Estimated by a model fitted to DFT

compound  theory  remark  result
hexagonal Pt2Ge(10-10)/wurtz-stannite Cu2HgSiSe4(110)  estimated r²SCAN+rVV10  this method failed a lab check: work of separation  work of interfacial separation 1.2 J/m²
cubic Pd3Sn(100)/tetragonal Nb3B2(100)  estimated r²SCAN+rVV10  -  work of interfacial separation 4.2 J/m²
La(001) on CaF2(111) (fluorite structure)  estimated r²SCAN+rVV10  this method failed a lab check: a work of adhesion's change between two substrates  work of separation (WoS) 0.5 J/m²
orthorhombic W2C(010)/CaCu5-type ThIr5(11-21)  estimated r²SCAN+rVV10  -  work of interfacial separation 5.6 J/m²
hexagonal PbI2(0001) [4H polytype]/orthorhombic Sb2Se3(100)  estimated r²SCAN+rVV10  -  work of interfacial separation 0.2 J/m²
orthorhombic Y3Ge5(001)/cubic ErSb(100)  estimated r²SCAN+rVV10  -  work of interfacial separation 1.1 J/m²
cubic Li2AgSb(110)/cubic ScN(100)  estimated r²SCAN+rVV10  -  work of interfacial separation 0.7 J/m²
rock-salt HoN(100)/cubic NaF(100)  estimated r²SCAN+rVV10  -  work of interfacial separation 0.5 J/m²
hexagonal TiB2(10-11)/hexagonal TaS2(0001)  estimated r²SCAN+rVV10  -  work of interfacial separation 1.6 J/m²
monoclinic TaSb2(20-1)/orthorhombic Ag2SiO3(011)  estimated r²SCAN+rVV10  this method failed a lab check: work of separation  work of interfacial separation 1.3 J/m²
orthorhombic ZrPtGe(001)/tetragonal FePt(101)  estimated r²SCAN+rVV10  -  work of interfacial separation 3.4 J/m²
Cr(110) deposited on orthorhombic perovskite-type LaScO3(001)  estimated r²SCAN+rVV10  this method failed a lab check: a work of adhesion's change between two substrates  work of separation (WoS) 2.1 J/m²
δ-Ni2Si(100)/orthorhombic GeSe(100)  estimated r²SCAN+rVV10  this method failed a lab check: work of separation  work of interfacial separation 1.8 J/m²
Al(111) on In2O3(0001) (corundum structure)  estimated r²SCAN+rVV10  this method failed a lab check: a work of adhesion's change between two substrates  work of separation (WoS) 2.5 J/m²
TiN(001) on TiO2-ended BaTiO3(001) (cubic perovskite structure)  estimated r²SCAN+rVV10  this method failed a lab check: a work of adhesion's change between two substrates  work of separation (WoS) 1.8 J/m²
tetragonal Ba2SnO4(001)/rhombohedral GaF3(10-14)  estimated r²SCAN+rVV10  -  work of interfacial separation 0.5 J/m²
tetragonal Sn(110)/fcc Ag(110)  estimated r²SCAN+rVV10  -  work of interfacial separation 1.9 J/m²
β-ThCl4(101)/InSe(0001) (P63/mmc)  estimated r²SCAN+rVV10  -  work of interfacial separation 0.2 J/m²
Pm-3m KMgF3(100) on Aem2 Bi2TeO5(100)  estimated r²SCAN+rVV10  -  work of interfacial separation 0.7 J/m²
L21 Co2MnAl(100)/orthorhombic CrB(010)  estimated r²SCAN+rVV10  -  work of interfacial separation 6.3 J/m²
orthorhombic Cu3Sn(001)/tetragonal V3B2(110)  estimated r²SCAN+rVV10  -  work of interfacial separation 3.6 J/m²
P63/mmc Tc(10-10) on Fm-3m Ir(110)  estimated r²SCAN+rVV10  -  work of interfacial separation 5.3 J/m²
bcc Mo(110)/cubic TmAu(110)  estimated r²SCAN+rVV10  -  work of interfacial separation 3.3 J/m²
cubic CdSe(111)A/rhombohedral ZnGeO3(0001)  estimated r²SCAN+rVV10  -  work of interfacial separation 0.6 J/m²
P63/mmc Ru(10-10) on R-3m CdCN2(01-12)  estimated r²SCAN+rVV10  this method failed a lab check: work of separation  work of interfacial separation 1.5 J/m²
cubic Sc3InN(110)/orthorhombic Ti9Se2(010)  estimated r²SCAN+rVV10  -  work of interfacial separation 1.9 J/m²
cubic SrMg(111)/orthorhombic LaYO3(110)  estimated r²SCAN+rVV10  this method failed a lab check: work of separation  work of interfacial separation 1.4 J/m²
rhombohedral Ni3S2(10-11)/rhombohedral NaBiO3(0001)  estimated r²SCAN+rVV10  this method failed a lab check: work of separation  work of interfacial separation 0.8 J/m²
Fm-3m NiSi2(111) on P-3m1 Ho2O2Se(0001)  estimated r²SCAN+rVV10  this method failed a lab check: work of separation  work of interfacial separation 2 J/m²
anti-ThCr2Si2-type La2BiO2(103)/zinc-blende BeTe(110)  estimated r²SCAN+rVV10  this method failed a lab check: work of separation  work of interfacial separation 0.8 J/m²
P4/mmm MnPd(110) on Pmmn Cu3Sn(100)  estimated r²SCAN+rVV10  -  work of interfacial separation 2.7 J/m²
orthorhombic TiSi(001)/pyrochlore Bi2Ir2O7(111)  estimated r²SCAN+rVV10  -  work of interfacial separation 3.3 J/m²